formula, space group, system, theory, DFT-RPBE adsorption energy E_ads of C [eV]
orthorhombic VWNi6, No. 25, (1 0 0) surface plane, ML-RPBE, 1.96